At the ML-r2SCAN level, Y6Al12FeNi2Rh3 [Amm2] shows a predicted electronic band gap of 0.00 eV.
At the ML-r2SCAN level, Mg₃NiRh₂Sn₃ [P-62m, hexagonal] shows a modulus of elasticity in shear of 44.3 GPa.
At the ML-r2SCAN+rVV10 with HSE06 band edges level, a monoclinic ZnWO₄(010)/orthorhombic YF₃(101) junction shows a hole barrier from ZnWO₄ into YF₃ of 2.57 eV.
According to an ML model of a dielectric-dependent hybrid + SOC, the β-Al₀.₅In₀.₂₅Ga₁.₂₅O₃–β-AlₓIn₁₋ₓGaO₃ (x = 0.75) heterointerface, pseudomorphic on β-Al₀.₇₅Ga₁.₂₅O₃(001) (remark: this method failed a lab check) has an electron barrier from β-Al₀.₅In₀.₂₅Ga₁.₂₅O₃ into β-Al₀.₇₅In₀.₂₅GaO₃ of 0.26 eV.
According to ML-r2SCAN+rVV10, Sr4N2Te [Cmcm] has an effective mass of electrons of 0.37 m₀.
At the ML-r2SCAN+rVV10 level, P-6m2 WC(11-20) on P63/mmc V2AlC(0001) (remark: this method failed a lab check) shows a work of separation W_sep of 5.87 J/m^2.
At the ML-HSE06 level, BeF₄ [Cmmm, orthorhombic] shows a predicted electronic band gap of 5.58 eV.
According to ML-r2SCAN with HSE06 band edges, the Be₂Fe/6H-SiC(0001) metal-semiconductor junction (remark: this method failed a lab check) has an electron Schottky barrier of 0.91 eV.
According to ML-r2SCAN+rVV10, the Tl(0001)/Si-terminated Mo₃Si(110) (A15 type) interface (remark: this method failed a lab check) has a work of separation W_sep of 1.37 J/m^2.
According to ML-r2SCAN, ordered Ba₀.₅Ca₀.₅AlSi [P-62m, hexagonal] has a bulk modulus K of 54 GPa.
At the ML-r2SCAN+rVV10 level, Se₁₃H₁₃N₅O [P-1, triclinic] shows a hole effective mass of 3.16 m₀.
At the ML-r2SCAN level, Cd2Ga2AsPSe2 [P1] shows a r2SCAN electronic dielectric constant of 8.5.
According to ML-HSE06 + SOC, In0.625Ga0.375As/Zn0.625Mg0.375S0.25Te0.75 on Hg0.4375Mg0.5625Se(001) (remark: this method failed a lab check) has an electron barrier from In₀.₆₂₅Ga₀.₃₇₅As into Zn₀.₆₂₅Mg₀.₃₇₅S₀.₂₅Te₀.₇₅ of 1.22 eV.
According to ML-r2SCAN+rVV10, the (10-1) surface of PdCuGe [C2/c] has a work function φ of 4.72 eV.
According to ML-r2SCAN+rVV10, bilayer LuTe3 (remark: this method failed a lab check) has an ideal work of separation of 0.391 J/m^2.
According to ML-r2SCAN+U, FeZrSbO6 [P42nm] (remark: without LO-TO splitting) has a highest Γ-point phonon frequency of 784 cm-1.
At the ML-r2SCAN level, Sc₃Ni₉Au₂ [Pm-3m, cubic] shows a mean linear CTE at 300 K of 11.9 ppm/°C.
At the ML-r2SCAN with HSE06 band edges level, N replacing Se in CdAl₄As₄Se [R3m, rhombohedral] (in the growth that favours it most) (remark: further charges may be stable) shows a formation energy with the Fermi level at midgap of 2.20 eV.
According to ML-r2SCAN, ScNi₆Ga₆ [Immm, orthorhombic] has a modulus of elasticity in shear of 75 GPa.
At the ML-r2SCAN+rVV10 level, the La₂MgTe₄(100) surface [I-42d, tetragonal] shows a valence band maximum below the vacuum level of 4.98 eV.
At the ML-r2SCAN+rVV10 with HSE06 band edges level, a trigonal HfSe₂(0001)/tetragonal ZrO₂(100) junction shows a hole barrier from HfSe₂ into ZrO₂ of 0.87 eV.
According to ML-r2SCAN with HSE06's shift, a-TiO₂-SiO₂ (31 mol% SiO₂, balance TiO₂) (remark: a learned potential made the glass; this method failed a lab check) has a predicted Tauc gap energy E_T of 4.27 eV.
According to ML-r2SCAN+rVV10 with HSE06 band edges, the Pt(100)–1L-Bi₂Te₃ interface (remark: this method failed a lab check) has an electron Schottky barrier of -0.44 eV.
According to ML-PBE0, Ba₃Ge₆O₆(CN₂)₃N₄ [P1, triclinic] has a predicted electronic band gap of 5.18 eV.
According to an ML model of a dielectric-dependent hybrid + SOC, the PbTiO₃–PbHfO₃ heterointerface, pseudomorphic on Sr₀.₅Pb₀.₅Zr₀.₂₅Ge₀.₇₅O₃(001) (remark: this method failed a lab check) has a hole barrier from PbTiO₃ into PbHfO₃ of 0.22 eV.
According to ML-r2SCAN+rVV10 with HSE06 band edges, a Ca-on-Sb antisite defect in NaCaSb [P4/nmm, tetragonal] (in the growth that favours it most) (remark: further charges may be stable) has a formation energy with the Fermi level at midgap of 2.31 eV.
According to an ML model of the study of a defect (r2SCAN, against HSE06's band edges), a H interstitial in PtS [P4₂/m, tetragonal] (remark: further charges may be stable) has a defect formation energy for a midgap Fermi level, minimized over the allowed atomic chemical potentials of 0.67 eV.
At the ML-r2SCAN+rVV10 with HSE06 band edges level, I4/mmm Mn2Au(001) on I4mm BaSrTi2O6(100) [perovskite (110)] (remark: this method failed a lab check) shows an electron Schottky barrier of 0.12 eV.
According to ML-r2SCAN+rVV10 with HSE06 band edges, a rhombohedral Ag₃AsS₃(11-20)/TiO₂(101) [I4₁/amd] junction has a hole barrier from Ag₃AsS₃ into TiO₂ of 2.91 eV.
According to ML-r2SCAN, the (001) surface of As4S3 [Pnma] (from the bulk band edges) has a valence band maximum below the vacuum level of 5.88 eV.
According to ML-r2SCAN, Na₄HfTcF₁₂ [P-1, triclinic] has a predicted electronic band gap of 2.70 eV.
At the ML-DD-RSH-CAM level, the K self-interstitial in KTaO₃ [R-3, rhombohedral] (remark: further charges may be stable) shows a (0/-) defect level above the top of the valence band of 7.22 eV.